These calculated values have been blurred a little, so none is exact.

Result for As in place of N at the interface of In0.25Ga0.75N on GaN(0001) (0.71×10¹⁴ per cm²), approximate r²SCAN level, segregation energy (from the interior of In0.25Ga0.75N): -0.15 eV.
If approximate HSE is used for interstitial Cu at the Al0.25Ga0.75N/GaN(0001) interface (2.85 × 10¹⁴ atoms per square centimeter), the resulting segregation energy (from the interior of Al0.25Ga0.75N) is 0.0 eV.
This section concerns Al substituting for Ge or Si at the Si/Si0.75Ge0.25(001) interface (1.66 × 10¹⁴ atoms per square centimeter) (remark: the alloy is an ordered stand-in), whose segregation energy (from the interior of Si) in approximate HSE is about -0.16 eV.
Evaluating the segregation energy (from the interior of Al0.25Ga0.75As) for Al- or Ga-site Cd at the Al0.25Ga0.75As-on-GaAs(001) interface (1.56 × 10¹⁴ atoms per square centimeter) with approximate HSE gives 0.00 eV.
The approximate r²SCAN value of the segregation energy (from the interior of Si) for B in place of Ge or Si at the interface of Ge on Si(110) (1.59×10¹⁴ per cm²) is about -0.4 eV.
Approximate r²SCAN | interstitial H at the Ge/Si(111) interface (1.95 × 10¹⁴ atoms per square centimeter) | segregation energy (from the interior of Ge) | 0.0 eV
Result for substitutional Al on Ge or Si sites at the Si0.5Ge0.5/Ge(001) interface (1.55 × 10¹⁴ atoms per square centimeter) (remark: the alloy is an ordered stand-in), approximate HSE level, segregation energy (from the interior of Si0.5Ge0.5): about -0.20 eV.
The predicted segregation energy (from the interior of In0.25Ga0.75As) for interstitial Cu at the In0.25Ga0.75As/GaAs(001) interface (1.56 × 10¹⁴ atoms per square centimeter), using approximate HSE, is 0.15 eV.
What does approximate HSE give for the segregation energy (from the interior of Ge) of Ga in place of Ge or Si at the interface of Ge on Si(001) (1.69×10¹⁴ per cm²)? 0.05 eV.
At the approximate HSE level, the segregation energy (from the interior of Si0.75Ge0.25) for the Cu interstitial at the interface between Si0.75Ge0.25 and the Si(110) substrate (1.19 × 10¹⁴ atoms per square centimeter) (remark: the alloy is an ordered stand-in) is -0.1 eV.
Q: What is the approximate r²SCAN segregation energy (from the interior of Ge) for P substituting for Ge or Si at the Ge/Si(110) heterointerface (1.59 × 10¹⁴ atoms per square centimeter)? A: about 0.0 eV.
For Be substituting for Ge at the interface between GaAs and the Ge(001) substrate (1.55 × 10¹⁴ atoms per square centimeter), approximate r²SCAN gives the segregation energy (from the interior of Ge) as about -0.58 eV.
